Estimates for ideal, clean interfaces

With ML-estimated r2SCAN+rVV10, we obtain for V3Sb(111) with a WN(10-10) overlayer a work per unit area to separate the interface into two free surfaces of 3.3 J/m2.
With ML-estimated r2SCAN+rVV10, we obtain for BeAl2O4(100) with an InPS4(100) overlayer a work per unit area to separate the interface into two free surfaces of 0.6 J/m2.
Calculations on V3Ge(100) with a TiGe2(111) overlayer with ML-estimated r2SCAN+rVV10 yield a work per unit area to separate the interface into two free surfaces of 3.3 J/m2.
Calculations on Nb3Sn(111) with a RuAl(111) overlayer with ML-estimated r2SCAN+rVV10 yield a work per unit area to separate the interface into two free surfaces of 5.9 J/m2.
Calculations on HfB2(10-11) with a Ta5B6(010) overlayer with ML-estimated r2SCAN+rVV10 yield a work per unit area to separate the interface into two free surfaces of 5 J/m2.
Calculations on Y2BiO2(101) with a monoclinic MoO2(10-1) overlayer with ML-estimated r2SCAN+rVV10 yield a work per unit area to separate the interface into two free surfaces of 1.6 J/m2.
With ML-estimated r2SCAN+rVV10, we obtain for PtSn(10-11) with a LaS(100) overlayer a work per unit area to separate the interface into two free surfaces of 2.1 J/m2.
Calculations on tetragonal MoO2(101) with a NbGe2(0001) overlayer with ML-estimated r2SCAN+rVV10 yield a work per unit area to separate the interface into two free surfaces of 2.1 J/m2.
With ML-estimated r2SCAN+rVV10, we obtain for CuZn(110)/MoO2(010) (remark: this method has passed no lab check, and failed one on pairs that react) a reversible work per unit area to separate the interface into two free surfaces of 0.9 J/m2.
Calculations on CuBr(100) with an IrO2(101) overlayer with ML-estimated r2SCAN+rVV10 (remark: this method failed a lab check: work of separation) yield a work per unit area to separate the interface into two free surfaces of 0.8 J/m2.
With ML-estimated r2SCAN+rVV10, we obtain for RuAs2(010) with a TaB2(0001) overlayer (remark: this method failed a lab check: work of separation) a work per unit area to separate the interface into two free surfaces of 4.3 J/m2.
Calculations on I4/mmm TiGa3(112) on I41/amd YSi2(001) with ML-estimated r2SCAN+rVV10 yield a work per unit area to separate the interface into two free surfaces of 2.1 J/m2.
With ML-estimated r2SCAN+rVV10, we obtain for PtO2(100) with a CoPt(001) overlayer (remark: this method failed a lab check: work of separation) a work per unit area to separate the interface into two free surfaces of 3.7 J/m2.
With ML-estimated r2SCAN+rVV10, we obtain for Cu2ZnSnSe4(100) with a BaTe(100) overlayer a work per unit area to separate the interface into two free surfaces of 0.4 J/m2.
Calculations on Mo5Si3(100) with a TaTe2(20-1) overlayer with ML-estimated r2SCAN+rVV10 yield a work per unit area to separate the interface into two free surfaces of 1.4 J/m2.
Calculations on CaMoO4(101) with a Ru5Si3(010) overlayer with ML-estimated r2SCAN+rVV10 (remark: this method failed a lab check: work of separation) yield a work per unit area to separate the interface into two free surfaces of 1 J/m2.
With ML-estimated r2SCAN+rVV10, we obtain for Tl(0001)/WSi2(110) (remark: this method has passed no lab check, and failed one on pairs that react) a reversible work per unit area to separate the interface into two free surfaces of 1.5 J/m2.
Calculations on TbMg(100) with a SrSn2As2(0001) overlayer with ML-estimated r2SCAN+rVV10 yield a work per unit area to separate the interface into two free surfaces of 1.9 J/m2.
Calculations on SrZnO2(100) with an YOF(0001) overlayer with ML-estimated r2SCAN+rVV10 yield a work per unit area to separate the interface into two free surfaces of 0.5 J/m2.
Calculations on P4/mmm TiAl(001) on Pm-3m HoTl(110) with ML-estimated r2SCAN+rVV10 yield a work per unit area to separate the interface into two free surfaces of 3 J/m2.
Calculations on Cmcm TiSi2(010) on P63/m Nb3Se4(11-20) with ML-estimated r2SCAN+rVV10 yield a work per unit area to separate the interface into two free surfaces of 2 J/m2.
Calculations on InAs(100) with a NbRu(101) overlayer with ML-estimated r2SCAN+rVV10 (remark: this method failed a lab check: work of separation) yield a work per unit area to separate the interface into two free surfaces of 2.7 J/m2.
With ML-estimated r2SCAN+rVV10, we obtain for NiAl(110) with a Fe3O4(100) overlayer a work per unit area to separate the interface into two free surfaces of 1.8 J/m2.
Calculations on P63/mmc Ho(0001) on Immm Sr2PdO3(001) with ML-estimated r2SCAN+rVV10 (remark: this method failed a lab check: work of separation) yield a work per unit area to separate the interface into two free surfaces of 2.3 J/m2.